Approximate values: calculated results with some random noise added.

For reference, the approximate hybrid DFT (HSE06) metastable (0/+1) defect level above the top of the valence band for the Hf–O complex (Hf<sub>Zr</sub>–O<sub>i</sub>) in monoclinic zirconium dioxide (P2<sub>1</sub>/c) is 0.8 eV.
The value we adopt for the approximate r²SCAN+rVV10 with HSE06 band edges hole barrier from HfNBr into PbI<sub>2</sub> of 1L-PbI<sub>2</sub>/1L-HfNBr (remark: this method failed a lab check: barrier for holes) is 0.0 eV.
For the C–S complex (C<sub>As</sub>–S<sub>As</sub>) in zinc-blende gallium arsenide, the approximate hybrid DFT (HSE06) pairing energy (isolated defects minus complex) for neutral pair from neutral constituents is 1.36 eV.
According to approximate r²SCAN with HSE06 band edges, the barrier height Φ<sub>Bp</sub> for Y5Ge3 on 4H-SiC(0001) (remark: this method failed its lab check) equals about 2.2 eV.
Entry for the Mg–Mg complex (Mg<sub>B</sub>–Mg<sub>B</sub>) in zinc-blende boron nitride: approximate hybrid DFT (HSE06) (−1/0) defect level below the bottom of the conduction band = about 5.6 eV.
Next is interstitial vanadium diffusion in tungsten disulfide (P6<sub>3</sub>/mmc, bulk 2H, doubly positive, unpaired electrons: 3) (remark: r2SCAN's barrier changed by -0.15 eV from the smaller supercell to the larger, so it may not be converged in the cell's size), where approximate DFT (r2SCAN) puts the migration energy barrier E<sub>m</sub> parallel to the (0 0 1) plane at about 1.5 eV.
The value we adopt for the approximate DFT (r2SCAN) pairing energy (isolated defects minus complex) for (Y<sub>Hf</sub>-H<sub>i</sub>) (q = -2) from Y<sub>Hf</sub> (q = -1) + H<sub>i</sub> (q = -1) of the Y–H complex (Y<sub>Hf</sub>–H<sub>i</sub>) in ferroelectric orthorhombic hafnia is 0.06 eV.
